| formula | space group | case | theory | remark | result |
|---|---|---|---|---|---|
| La3BP3 | P4/mmm | (110) surface | ML-PBEsol | - | work function 3.1 eV |
| CuGd3Ge4O14 | P1, no. 1 | - | ML-HSE06 with spin-orbit coupling where it matters, over all directions | - | mean electron mass 6 m_e |
| amorphous Ge20As7Sb14Te59 | - | - | ML-r²SCAN+D3 | a learned potential made the glass | estimated gap without tail states 1.0 eV |
| HfMgSc3 | P2_1/m, no. 11 | - | ML-r2SCAN | - | estimated band gap 0.0 eV |
| F24Fe4HfMn3(100) slab | P1, no. 1 | - | ML-r²SCAN+U | - | surface energy 0.5 J/m2 |
| F28K4Mg4RuZr3 | P3, no. 143 | - | ML-r²SCAN and HSE06 | - | electronic permittivity 2.1 |
| BiO3Rh | Pc, no. 7 | - | ML-r²SCAN+rVV10 | - | energy of formation -1.1 eV/atom |
| Co (0001)/LaGaO3 (120) (orthorhombic perovskite structure) stack | - | - | ML-r²SCAN+rVV10 with HSE06 band edges | - | electron barrier 2.4 eV |
| amorphous La51Si38Mg11 oxide | - | - | ML-r²SCAN with HSE06's shift | a learned potential made the glass; this method failed a lab check | estimated Tauc gap 6.0 eV |
| Mn2O6SbY | P2_1/c, no. 14 | v_{Y} center, Δμ at the growth limit of lowest defect ΔHf | ML-r²SCAN with HSE06 band edges | further charges may be stable | formation energy with Fermi level in mid gap 0.6 eV |
| amorphous Ni82B14Zr4 | - | - | ML-r2SCAN | a learned potential made the glass | density 8.6 g/cm³ |
| CdZnS2 | P-4m2 | Cu on Cd's site | an ML model of the study of a defect (r²SCAN, against HSE06's band edges) | further charges may be stable | defect's formation energy in mid-gap, under the growth that favours it 0.3 eV |